Surrogate-model predictions

crystal & functional & ideal work of separation (W_sep) [J/m²] \\
\hline
AlN (10-10) [P63mc] on Cu2MgSiSe4 (010) [Pmn21] & estimated r²SCAN+rVV10 & 0.99 \\
TaC (100) [Fm-3m] on Ta2GaC (0001) [P63/mmc] & estimated r²SCAN+rVV10 & 4.01 \\